Surrogate-model predictions

| formula | method | remark | result |
|---|---|---|---|
| Cu3Au(111)/B-terminated rhombohedral MoB2-structured MoB2(0001) interface | ML-r2SCAN+rVV10 | this method has passed no lab check, and failed one on pairs that react | separation work 2.92 J/m^2 |
| Ce(111)/tugarinovite-structured WO2(111) interface | ML-r2SCAN+rVV10 | this method has passed no lab check, and failed one on pairs that react | separation work 2.58 J/m^2 |
| face-centered cubic Al(100)/tetragonal Hf3Si2(100) interface | ML-r2SCAN+rVV10 | - | ideal work of separation (W_sep) 3.16 J/m^2 |
| cubic RuAl(110)/hexagonal Pd2Ge(10-10) interface | ML-r2SCAN+rVV10 | - | ideal work of separation (W_sep) 3.59 J/m^2 |
| tetragonal BaSe3(001)/cubic NbRuSb(110) interface | ML-r2SCAN+rVV10 | - | ideal work of separation (W_sep) 2.13 J/m^2 |
| rhombohedral LiPb(10-11)/face-centered cubic Au(111) interface | ML-r2SCAN+rVV10 | - | ideal work of separation (W_sep) 1.82 J/m^2 |
| Fm-3m HgF2(110) on I-42d CuGaSe2(110) | ML-r2SCAN+rVV10 | - | ideal work of separation (W_sep) 1.46 J/m^2 |
| cubic LaMg(100)/rhombohedral Ba2NF(0001) interface | ML-r2SCAN+rVV10 | this method failed a lab check: work of separation | ideal work of separation (W_sep) 0.93 J/m^2 |
| Cu3Au-type HfIr3(100)/tetragonal Zr3Te(110) interface | ML-r2SCAN+rVV10 | - | ideal work of separation (W_sep) 6.1 J/m^2 |
| cubic BaNbO3(100)/cubic NaCl(100) interface | ML-r2SCAN+rVV10 | this method failed a lab check: work of separation | ideal work of separation (W_sep) 1.15 J/m^2 |
| hexagonal Mg(10-10)/tetragonal CuAl2(110) interface | ML-r2SCAN+rVV10 | - | ideal work of separation (W_sep) 1.72 J/m^2 |
| orthorhombic Ag3Sn(100)/cubic Ge(111) interface | ML-r2SCAN+rVV10 | this method failed a lab check: work of separation | ideal work of separation (W_sep) 1.63 J/m^2 |
| orthorhombic Ag3Sn(001)/orthorhombic ZrPtGe(100) interface | ML-r2SCAN+rVV10 | - | ideal work of separation (W_sep) 2.76 J/m^2 |
| Pb(001)/K2NiF4-structured Sr2TiO4(001) interface | ML-r2SCAN+rVV10 | this method failed a lab check: a work of adhesion's change between two substrates | separation work 0.45 J/m^2 |
| cubic CoGa(110)/orthorhombic Ni2Si(001) interface | ML-r2SCAN+rVV10 | - | ideal work of separation (W_sep) 3.14 J/m^2 |
| cubic ErSb(100)/hexagonal AlN(10-10) interface | ML-r2SCAN+rVV10 | this method failed a lab check: work of separation | ideal work of separation (W_sep) 1.19 J/m^2 |
| rhombohedral As(0001)/trigonal BaMg2Bi2(0001) interface | ML-r2SCAN+rVV10 | this method failed a lab check: work of separation | ideal work of separation (W_sep) 0.47 J/m^2 |
| P4/nmm PrOCl(001) on P4mm BaTiO3(100) | ML-r2SCAN+rVV10 | - | ideal work of separation (W_sep) 0.68 J/m^2 |
| cubic LaSn3(110)/full-Heusler Co2FeAl(110) interface | ML-r2SCAN+rVV10 | - | ideal work of separation (W_sep) 2.36 J/m^2 |
| cubic C(110)/monoclinic Cu2SiS3(010) interface | ML-r2SCAN+rVV10 | - | ideal work of separation (W_sep) 1.85 J/m^2 |
| P4/mcc NbTe4(100) on C2/m Nb6C5(11-1) | ML-r2SCAN+rVV10 | - | ideal work of separation (W_sep) 2 J/m^2 |
| hexagonal LaGa2(10-11)/cubic Si(100) interface | ML-r2SCAN+rVV10 | this method failed a lab check: work of separation | ideal work of separation (W_sep) 1.88 J/m^2 |
| cubic Nb3Pt(111)/rhombohedral KYS2(0001) interface | ML-r2SCAN+rVV10 | this method failed a lab check: work of separation | ideal work of separation (W_sep) 0.45 J/m^2 |
| orthorhombic Ir2Si(100)/tetragonal NbAs(001) interface | ML-r2SCAN+rVV10 | - | ideal work of separation (W_sep) 5.29 J/m^2 |